Compound & Theory & Remark & Unrelaxed work of adhesion [J m-2] \\
\hline
a-Al2O3/CuZr interface & ML-r2SCAN meta-GGA & a learned potential made the glass & 2.9 \\
largely disordered IrSr on amorphous ZrO2 & ML-r2SCAN meta-GGA & a learned potential made the glass & 3.7 \\
a-ZrO2/Ru3Sc interface & ML-r2SCAN meta-GGA & a learned potential made the glass & 3.6 \\
a-Al2O3/Zr3Mg interface & ML-r2SCAN meta-GGA & a learned potential made the glass & 2.4 \\
a-HfO2/Ir3Al interface, with 7 interfacial O atoms per nm² & ML-r2SCAN meta-GGA & a learned potential made the glass & 3.3 \\
a-Al2O3/IrCu interface & ML-r2SCAN meta-GGA & a learned potential made the glass & 1.4 \\
a-HfSiO4/IrMn interface & ML-r2SCAN meta-GGA & a learned potential made the glass & 1.3 \\
a-HfO2/crystalline Au3Cd interface & ML-r2SCAN meta-GGA & a learned potential made the glass & 0.6 \\